Properties predicted by machine learning.

ML-PBEsol run on Zr3Pd4B3 (#150) finished: estimated E_gap = 0.00 eV
ML-r2SCAN with HSE06 band edges run on SrCN2 (#166), nickel substitutional on strontium (remark: further charges may be stable) finished: (0/+) CTL above the VBM = 0.45 eV
ML-r2SCAN run on BaNi2Si2 (P21/c), neutral Ni vacancy, Ni-rich finished: E_form = 1.79 eV
ML-r2SCAN, quasi-harmonic to first order run on Sc2TiO5 (#8) finished: direction-averaged linear expansion coefficient αL(300 K) computed with the r2SCAN functional = 5.9 ppm/°C
ML-r2SCAN run on amorphous Hf47Ge45Si8 oxide (remark: a learned potential made the glass) finished: static dielectric constant = 11.4
ML-HSE06 + spin-orbit coupling run on Si0.78125Ge0.21875/Si0.1875Ge0.8125 on Si0.875Ge0.125(110) (remark: this method failed a lab check) finished: conduction band offset Ec(Si0.1875Ge0.8125) − Ec(Si0.78125Ge0.21875) = 0.12 eV
ML-HSE06 run on Rb2KGaF6 (Fm-3m) finished: formation energy from the elements = -2.95 eV per atom
ML-r2SCAN+rVV10 run on amorphous Si0.67Al0.22Ba0.11O0.645N0.757 (remark: a learned potential made the glass) finished: ΔEf = -2.00 eV per atom
ML-r2SCAN run on ZrIr3 in contact with InGaAs2(110) finished: interface energy E_int = 0.70 J m-2
ML-r2SCAN+rVV10 with HSE06 band edges run on Co2Sn3Se3 (#8), tin-on-cobalt antisite defect (remark: further charges may be stable) finished: (0/+) CTL above the VBM = 0.57 eV
ML-r2SCAN+rVV10 run on Mg2CaSb2 (Ibam), (011) surface finished: γ_surf = 0.63 J m-2
ML-DD-RSH-CAM run on CaP8 (#87), silicon substitutional on phosphorus (remark: further charges may be stable) finished: (0/+) CTL above the VBM = 0.45 eV
ML-r2SCAN run on Mn (P4132), dilute Y solute finished: solution energy relative to the elemental solute = 0.99 eV
ML-r2SCAN run on Hg2ZnIrO6 (#3) (remark: without LO-TO splitting) finished: highest-frequency Γ mode without LO–TO splitting = 713 cm⁻¹
ML-r2SCAN run on TaB2 in contact with O-terminated diamond(110) finished: interface energy E_int = -2.10 J m-2
ML-r2SCAN run on HfBe32CoTc11Pd3 (P4/mmm) finished: K0 = 190 GPa
ML-r2SCAN run on ScRu in contact with O-terminated diamond(110) finished: interface energy E_int = -3.63 J m-2
ML-r2SCAN+U run on Mg2CrCu4Pb3O12 (#194) finished: formation energy from the elements = -1.48 eV per atom
ML-HSE06, on the structure from r2SCAN+U run on Sr2YMnO5 (P21/m) finished: high-frequency dielectric constant = 3.93
ML-r2SCAN run on amorphous Al61Ba39 oxide (remark: a learned potential made the glass) finished: static dielectric constant = 11.2
ML-r2SCAN run on LaGaCO (Pm), at 300 K finished: lattice thermal conductivity without isotope scattering = 6.8 W/m·K
ML-r2SCAN+rVV10 run on amorphous Al0.58Si0.42O1.374N0.224 (remark: a learned potential made the glass) finished: Young's modulus = 132 GPa
ML-r2SCAN+U run on B3UO4Cl4 (#25) finished: CBM effective mass = 8.5 mₑ
ML-r2SCAN+rVV10 with HSE06 band edges run on P63/mmc NbSe2(0001) on Pmna PdP2O6(210) (remark: this method failed a lab check) finished: Schottky barrier to the conduction band = 2.28 eV
an ML model of a learned potential run on amorphous As29Te46Se25 finished: mass density = 5.08 g/cm3
ML-HSE06 run on Bi2NiRuO8 (Cmmm) finished: estimated E_gap = 0.05 eV
ML-r2SCAN run on MgSi2O5 (#63), (100) surface plane, from the bulk band edges finished: ionization potential (IP) = 7.04 eV
ML-r2SCAN run on amorphous 45.5Al2O3–33Sc2O3–21.4SiO2 (mol%) (remark: a learned potential made the glass) finished: estimated energy gap including band tails = 4.22 eV
ML-r2SCAN run on Mg2HfSiAs4 (#82) finished: high-frequency dielectric constant ε∞ (r2SCAN) = 8.7
ML-r2SCAN+rVV10 run on Fm-3m Li2O(111) on P63/mmc Pt2B(0001) (remark: this method failed a lab check) finished: interface separation energy = 1.02 J m-2
ML-HSE06 run on GeS2 (I-42d), N on S's site (remark: further charges may be stable) finished: (-/0) CTL above the VBM = 1.17 eV
ML-HSE06 run on K3NpO4 (#59) finished: estimated E_gap = 3.24 eV